Compound, Symmetry, Functional, Im ε_inter at ħω = 5 eV
La4Zr4ZnCrRu2, Pnma, ML-r2SCAN, 7.39
CoBi2As3, Cm, ML-r2SCAN+rVV10, 8.37
SrNb₂V₂Pd₁₄, P6₃mc, ML-r2SCAN, 7.17
Be36Al2CuPt3, Cmm2, ML-r2SCAN, 9.9
Hf₃Os₂Bi, P4/mmm, ML-r2SCAN, 14.3
Ti3FeB7, Cmcm, ML-r2SCAN, 9.8
ZnTiCuIn, P4mm, ML-r2SCAN, 10.1
Nb2Ru5SiIr2, P4/mbm, ML-r2SCAN, 13.3
Sr3HgN, Pm-3m, ML-r2SCAN, 3.65
YPdZn2, R3m, ML-r2SCAN, 6.31
Hf₃SiB₄Sb₂Pt₁₀, Amm2, ML-r2SCAN, 10.0
LiPd₄B₄, P4₂/n, ML-r2SCAN, 6.68
Ti₃Si, I4/mmm, ML-r2SCAN, 8.39
ordered SiGa₀.₅Al₀.₅, I4/mmm, ML-r2SCAN, 6.04
Mg₃Pd₁₂Al, P4/mmm, ML-r2SCAN, 5.00
AuZn₁₁In, C2/m, ML-r2SCAN, 1.99